monolayer GaTe on ZrN(100) by ML-r²SCAN+rVV10 with HSE06 band edges (remark: this method failed a lab check) -> Schottky barrier height for electrons 0.3 eV
BaSr2IrO6 (P2_1/c) by ML-r²SCAN, averaged at 300 K, over all directions -> average effective mass of holes 6 mₑ
Li4NdTe2AsSeO7 (Cm) by ML-r²SCAN and r²SCAN+rVV10 -> low-frequency dielectric constant 11
barium tungsten oxide-II by ML-r²SCAN+U -> mh 6 mₑ